Estimated by a model fitted to DFT

| Crystal | Symmetry | Case | Theory | Result |
|---|---|---|---|---|
| β-Ga2O3 | - | one C atom in an interstitial position in the first coordination shell of an extra N atom between lattice sites | ML-HSE06 | binding energy of the complex formed via C_i(0) + N_i(-1) → C_i–N_i(-1) 1.5 eV |
| HfZrO4 | Pc | Ba on Zr's site next to La on Zr's site, an ordered alloy | ML-HSE06 | fixed-charge binding energy for Ba_Zr(+1) + La_Zr(+1) → Ba_Zr–La_Zr(+2) 0.22 eV |
| polar orthorhombic HfO2 | - | F_i-H_i pair | ML-predicted HSE06 | reaction energy gain for F_i(-1) + H_i(+1) → F_i–H_i(0) 0.56 eV |
| bixbyite In2O3 | - | Cr interstitial immediately neighbouring S on the O sublattice | estimated HSE06 | binding energy (positive if they attract) (S_O(0) + Cr_i(+2) → S_O–Cr_i(+2)) 0.19 eV |
| cubic BN | - | nearest-neighbor pair of an O_N substitution and Li at a B site | ML-estimated HSE06 | stabilization energy of the pair in Li_B(-1) + O_N(+1) → Li_B–O_N(0) 2.53 eV |
| wurtzite AlN | - | Ti substituting for Al paired with a Cl interstitial | ML-estimated HSE06 | association energy for Ti_Al(+1) + Cl_i(0) → Ti_Al–Cl_i(+1) 0.73 eV |
| corundum (Al2O3) | - | Cu interstitial beside Fe in place of one Al atom | ML-estimated HSE06 | binding energy (positive if they attract) (Fe_Al(0) + Cu_i(+2) → Fe_Al–Cu_i(+2)) 0.39 eV |
| 4H-SiC | - | substitutional Ti on the C site as a nearest neighbour of N occupying one C site | ML-predicted HSE06 | complex binding energy with E_F at the valence band's top -0.39 eV |
| monoclinic ZrO2 | - | extra, interstitial Fe atom paired with a Zr_i interstitial | ML-HSE06 | energy released by the reaction Fe_i(-1) + Zr_i(-1) → Fe_i–Zr_i(-2) 0.86 eV |
| anatase TiO2 | - | 1NN complex of the Si_Ti substitutional defect with the H_i defect | ML-predicted HSE06 | binding energy (positive if they attract) (Fermi level at the host's own trapped hole's level) 0.1 eV |
| crystalline InGaZnO4, with Ga and Zn ordered in rows | - | complex of the Be_Ga substitutional defect and the V_O defect at nearest-neighbour separation | ML-HSE06 | binding energy, neutral complex from neutral partners 2.71 eV |
| C | Fd-3m | K at a site normally held by C with one Cl atom in place of a host C atom as its nearest neighbour | ML-estimated HSE06 | binding energy in the neutral charge state 7.51 eV |